Output of a DFT surrogate for materials that may not exist

Within ML-r2SCAN meta-GGA, amorphous Y62Ga38 oxynitride with 33% N (remark: a learned potential made the glass) is found to have an E_form of -2.43 eV/atom.
melt-quenched amorphous S0.55Te0.28Si0.17 was studied in ML-r²SCAN+D3 (remark: a learned potential made the glass), where its E_form equals -0.27 eV/atom.
Within ML-r2SCAN meta-GGA, melt-quenched amorphous Ta0.5Si0.46Al0.04O2.23 (remark: a learned potential made the glass) is found to have an E_form of -2.94 eV/atom.
amorphous Si51Al33Ta16 oxide was studied in ML-r2SCAN meta-GGA (remark: a learned potential made the glass), where its E_form equals -2.96 eV/atom.